Estimates from a network trained on simulations for real and hypothetical materials

Within ML-r²SCAN, Ra2BeO3 [C2/c] is found to have an ion-clamped dielectric constant (r²SCAN) of 3.79. CoFeF6 [No. 2] was studied in ML-r2SCAN+U+rVV10 and HSE06, where its optical dielectric constant equals 2.75. Sr2ThS2O8 [R-3m] was studied in ML-r²SCAN, where its optical dielectric constant equals 3.59. Sr3TaMn3O10 [No. 14] was studied in ML-HSE06, where its optical dielectric constant equals 5.30.